# Machine-learning estimates for real and hypothetical materials (not first-principles results)

La2RhCu3 (space group Cm); ML-r2SCAN; plasma frequency 3.1 eV
stannite-type Ag2ZnSnS4(103)/cubic Xe(100) stack; ML-r2SCAN+rVV10 with HSE06 band edges; valence offset (film less substrate) 2.2 eV
HSeY (space group P-6m2); ML-r2SCAN; mean lattice thermal conductivity with one isotope of each element at 300 K by the Boltzmann equation in r2SCAN 30 W/(m K)
Ca4FeLa2 (space group Ibam); ML-r2SCAN; shear modulus 11 GPa